MoSe2(0001) with a rhombohedral LaAlO3(01-12) overlayer by ML-r2SCAN+rVV10 (remark: this method failed a lab check) → work of separation (WoS) 0.45 J/m2